Estimates for ideal, clean interfaces

We ran ML-r2SCAN+rVV10 on a film of zirconium nitride (100) on hafnium(10-11) and found that its interfacial work of separation is 3.2 J/m^2.
We ran ML-r2SCAN+rVV10 on a film of LuIr2(110) on Cu2SiS3(010) (remark: this method failed a lab check: work of separation) and found that its interfacial work of separation is 2.53 J/m^2.
When a film of VTc(111) on lithium chloride (100) is calculated with ML-r2SCAN+rVV10 (remark: this method failed a lab check: work of separation), the interfacial work of separation is 0.77 J/m^2.
We ran ML-r2SCAN+rVV10 on a film of ZrW2(111) on CuPN2(100) (remark: this method failed a lab check: work of separation) and found that its interfacial work of separation is 5.34 J/m^2.
We ran ML-r2SCAN+rVV10 on a film of trivanadium silicide (100) on magnesium fluoride (100) (remark: this method failed a lab check: work of separation) and found that its interfacial work of separation is 0.98 J/m^2.
We ran ML-r2SCAN+rVV10 on a film of iron(110) on zirconium monotelluride (11-20) and found that its interfacial work of separation is 2.52 J/m^2.
We ran ML-r2SCAN+rVV10 on a film of ruthenium diboride (001) on molybdenum phosphide (0001) and found that its interfacial work of separation is 4.8 J/m^2.
We ran ML-r2SCAN+rVV10 on a film of chromium aluminum carbide (0001) on vanadium(111) and found that its interfacial work of separation is 5.11 J/m^2.
We ran ML-r2SCAN+rVV10 on a film of cubic cadmium sulfide (100) on barium germanate (001) and found that its interfacial work of separation is 0.75 J/m^2.
When Pt(001) on AlF3(10−10) (rhombohedral trifluoride structure) is calculated with ML-r2SCAN+rVV10 (remark: this method failed a lab check: a work of adhesion's change between two substrates), the interfacial work of separation is 0.23 J/m^2.
When Cmcm NbB(010) on I41/a SrMoO4(101) is calculated with ML-r2SCAN+rVV10 (remark: this method failed a lab check: work of separation), the interfacial work of separation is 1.49 J/m^2.
When a film of titanium nitride (100) on rhodium(III) sulfide (100) is calculated with ML-r2SCAN+rVV10 (remark: this method failed a lab check: work of separation), the interfacial work of separation is 1.42 J/m^2.
When Im-3 IrAs3(100) on P4mm PbTiO3(210) is calculated with ML-r2SCAN+rVV10, the interfacial work of separation is 0.9 J/m^2.
When a film of vanadium aluminum carbide (0001) on nickel titanate (0001) is calculated with ML-r2SCAN+rVV10 (remark: this method failed a lab check: work of separation), the interfacial work of separation is 3.43 J/m^2.
When a film of Mo3Ga(111) on Nb3Se4(11-20) is calculated with ML-r2SCAN+rVV10, the interfacial work of separation is 2.19 J/m^2.
We ran ML-r2SCAN+rVV10 on a film of hexagonal molybdenum ditelluride (0001) on cesium dichloroiodide (11-20) and found that its interfacial work of separation is 0.2 J/m^2.
We ran ML-r2SCAN+rVV10 on a film of YPt3(110) on YNi2(110) and found that its interfacial work of separation is 4.49 J/m^2.
We ran ML-r2SCAN+rVV10 on a film of aluminum(100) on magnesium aluminate (110) (remark: this method failed a lab check: work of separation) and found that its interfacial work of separation is 1.21 J/m^2.
We ran ML-r2SCAN+rVV10 on a film of titanium aluminide (110) on diiridium phosphide (111) and found that its interfacial work of separation is 4.17 J/m^2.
We ran ML-r2SCAN+rVV10 on a film of ErMg(110) on nickel nitride (10-11) and found that its interfacial work of separation is 3.97 J/m^2.
When a film of V3B4(110) on Pd3Sn(110) is calculated with ML-r2SCAN+rVV10, the interfacial work of separation is 3.5 J/m^2.
We ran ML-r2SCAN+rVV10 on a film of LaPb3(100) on magnesium iodide (0001) (remark: this method failed a lab check: work of separation) and found that its interfacial work of separation is 0.28 J/m^2.
We ran ML-r2SCAN+rVV10 on a film of molybdenum disilicide (101) on magnesium telluride (10-10) (remark: this method failed a lab check: work of separation) and found that its interfacial work of separation is 0.81 J/m^2.
We ran ML-r2SCAN+rVV10 on P4132 Nb3Al2C(100) on P63/mmc TiSe(10-10) and found that its interfacial work of separation is 2.45 J/m^2.